Estimates, from a fitted model

Table. ML-estimated band gap energy [electron-volts].
Au3Cl15IrK2 1.48
Na4.7K0.3HfAs3 1.23
Bi1.9Tm0.1Se3 0.46
Ag2CuO2 1.03
AsK2RbS4 3.04
Mg2P2Sr 2.09
GaAs0.85Bi0.15 0.60
SrTa1.4Nb0.6V2O11 2.30
Mg3Sb1.17Bi0.83 0.25
Cl3KO13V2 2.83
Li2SiWO6 4.15
Ca0.9Zn0.1La2S4 2.74
K6Ta1.36Hf2.64S25 2.16
Al0.61In1.39O3 3.73
hexagonal La0.8Pr0.2Br3 (P6_3/m) 5.18
In0.23Ga1.77O3 4.58
HgSe4Y2 1.30
AgCs2O4V 2.86
NiO3Sb 2.40
KTmW2Se2S4 1.13
Sb40H24S2 1.05
cubic Ge0.13Pb0.87Se (Fm-3m) 0.21
CuO3Sn 2.73
Ba2As1.2Pr0.8Se5 1.71
Ba3In1.4Pr0.6P4O16 4.50
Zn0.55S0.76Ga0.24P0.45 2.02
O12PdSb4Se4 2.32
Ba0.75Pb0.25Se 1.85
AuFeNa4O5 1.80
FeLi2S4Si 2.24
Ga2Rb2S5 3.04
RbEuSiS4 1.77